Properties predicted by machine learning for known or invented materials (not calculations).

amorphous Mg₃₂.₂Si₁₁.₉O₅₅.₉ by ML-r²SCAN+rVV10 (remark: a learned potential made the glass) -> density 2.9 g/cm³
amorphous La61Ta22B17 oxide by ML-r²SCAN+rVV10 (remark: a learned potential made the glass) -> density 6.4 g/cm³
amorphous N54B24W22 by ML-r2SCAN (remark: a learned potential made the glass) -> density 7.9 g/cm³
amorphous GeB (atomic ratio Ge:B = 62:38) by ML-r2SCAN (remark: a learned potential made the glass) -> density 5.1 g/cm³
amorphous Ga₂₀.₂Hf₈.₈Sn₄.₄Ge₃.₃O₆₃.₃ by ML-r²SCAN+rVV10 (remark: a learned potential made the glass) -> density 6.5 g/cm³
amorphous Ti47Nb32Bi21 oxide by ML-r²SCAN+rVV10 (remark: a learned potential made the glass) -> density 5.3 g/cm³
amorphous GeSbS (atomic ratio Ge:Sb:S = 10:18:72) by ML-r²SCAN+rVV10 (remark: a learned potential made the glass) -> density 3.2 g/cm³
amorphous Si72Sc13Zr11Fe4 oxynitride with 15% N by ML-r²SCAN+rVV10 (remark: a learned potential made the glass) -> density 3.0 g/cm³
amorphous Zn63W31In6 oxide by ML-r²SCAN+rVV10 (remark: a learned potential made the glass) -> density 6.1 g/cm³
amorphous AsTeS (atomic ratio As:Te:S = 4:62:34) by ML-r²SCAN+rVV10 (remark: a learned potential made the glass) -> density 4.8 g/cm³
amorphous GeTeSe (atomic ratio Ge:Te:Se = 66:7:27) by ML-r²SCAN+rVV10 (remark: a learned potential made the glass) -> density 5.0 g/cm³
amorphous P50In39Al11 oxide by ML-r²SCAN+rVV10 (remark: a learned potential made the glass) -> density 4.1 g/cm³
amorphous Ge12As23Te65 by ML-r²SCAN+rVV10 (remark: a learned potential made the glass) -> density 5.4 g/cm³
amorphous Ge77Ti23 oxide by ML-r²SCAN+rVV10 (remark: a learned potential made the glass) -> density 3.6 g/cm³
amorphous GeSeS (atomic ratio Ge:Se:S = 20:45:35) by ML-r²SCAN+rVV10 (remark: a learned potential made the glass) -> density 3.4 g/cm³
amorphous Zn65Ga20Sn15 oxide by ML-r²SCAN+rVV10 (remark: a learned potential made the glass) -> density 5.7 g/cm³